# Learned estimates of DFT results for real and hypothetical materials (not calculations)

Calculations on Rb$_{2}$SnTe$_{11}$Pb$_{9}$ (P-1, no. 2) with ML-r2SCAN+rVV10 yield a shear modulus μ of 16.8 GPa.
Calculations on Ba$_{4}$CaTe$_{5}$ (R-3m, no. 166) with ML-r2SCAN+rVV10 yield a shear modulus μ of 19.8 GPa.